Surrogate-model predictions for materials that may not exist (not first-principles results):

* amorphous Ge27P20Si12Te41: ML-r2SCAN+rVV10 (remark: a learned potential made the glass) average coordination number 3.0
* amorphous Te40Ge36Se24: ML-r2SCAN+rVV10 (remark: a learned potential made the glass) average coordination number 2.7
* amorphous Se39Sb33Te28: ML-r2SCAN+rVV10 (remark: a learned potential made the glass) average coordination number 2.5
* Fe76B17Mo7 glass: ML-DFT-r2SCAN (remark: a learned potential made the glass) average coordination number 12.3
* amorphous Zr45N29W26: ML-DFT-r2SCAN (remark: a learned potential made the glass) average coordination number 10.6
* amorphous Te83Si9Se8: ML-r2SCAN+rVV10 (remark: a learned potential made the glass) average coordination number 2.3
* amorphous Ni91Zr5N4: ML-DFT-r2SCAN (remark: a learned potential made the glass) average coordination number 12.0
* amorphous C76Zr18N6 (2.865 g/cc): ML-r2SCAN+rVV10 (remark: a learned potential made the glass; the potential biases the coordination) average coordination number 3.9
* amorphous N59Al34C7: ML-DFT-r2SCAN (remark: a learned potential made the glass) average coordination number 5.6
* amorphous S58Sb42: ML-r2SCAN+rVV10 (remark: a learned potential made the glass) average coordination number 2.5
* amorphous Si0.29C0.36H0.35 (2.255 g/cc): ML-r2SCAN+rVV10 (remark: a learned potential made the glass; the potential biases the coordination) average coordination number 4.0
* amorphous Ta55C45: ML-DFT-r2SCAN (remark: a learned potential made the glass) average coordination number 9.7
* amorphous Se71Sb16Te13: ML-r2SCAN+rVV10 (remark: a learned potential made the glass) average coordination number 2.3
* amorphous Se52Ge34Al14: ML-r2SCAN+rVV10 (remark: a learned potential made the glass) average coordination number 3.2
* amorphous Te75P15As10: ML-r2SCAN+rVV10 (remark: a learned potential made the glass) average coordination number 2.4
* amorphous Sb36In8Se56: ML-r2SCAN+rVV10 (remark: a learned potential made the glass) average coordination number 2.8